Predictions of a model fitted to DFT for materials that may not exist (not first-principles results).

compound  space group  case  functional  remark  result
ZnK₃H₅  I4/mcm, No. 140  -  ML-r²SCAN  -  hole eff. mass 1.49 m₀
Ni₂USi₂(103) surface  I4/mmm, No. 139  -  ML-r²SCAN  -  WF 3.97 eV
Na7NbO6  P1  (10-1) surface  ML-r²SCAN  -  surface energy 0.57 J m⁻²
NiBa₂As₂  C2/m, No. 12  -  ML-r²SCAN  -  bulk modulus K 46.3 GPa
EuRa₂SbO₆  Fm-3m, No. 225  -  ML-r²SCAN  -  hole eff. mass 2.53 m₀
junction between In₀.₂₅Al₀.₅₆₂₅Ga₀.₁₈₇₅As and In₀.₀₆₂₅Al₀.₃₁₂₅Ga₀.₆₂₅As, coherently strained to (001)-oriented GaAs  -  -  ML-HSE06 + SOC  this method failed a lab check  valence-band offset (In₀.₂₅Al₀.₅₆₂₅Ga₀.₁₈₇₅As minus In₀.₀₆₂₅Al₀.₃₁₂₅Ga₀.₆₂₅As) -0.08 eV
NbCs₃F₈(0001) surface  P6₃mc, No. 186  -  ML-r²SCAN  -  surface energy 0.14 J m⁻²
Sb2Te3  R-3m  I on Te's site  ML-HSE  further charges may be stable  (1+/0) thermodynamic transition level above the valence band edge 0.43 eV
In0.8125Al0.1875As0.8125Sb0.1875/Cd0.75Mg0.25Se on In0.375Al0.625As(001)  -  -  ML-HSE06 + SOC  this method failed a lab check  conduction-band offset (Cd₀.₇₅Mg₀.₂₅Se minus In₀.₈₁₂₅Al₀.₁₈₇₅As₀.₈₁₂₅Sb₀.₁₈₇₅) 0.03 eV
Cd₃In deposited on a-HfO₂  -  -  ML-r²SCAN  a learned potential made the glass  W_sep (unrelaxed) 0.54 J m⁻²
Sn₃V₂TlSr₂S₁₂(31-1) surface  C2/m, No. 12  -  ML-r²SCAN  -  valence band maximum below the vacuum level 5.32 eV
As₃Ag₄Zn₂  Cccm, No. 66  -  ML-r2SCAN+rVV10  -  estimated VBM–CBM gap 0.00 eV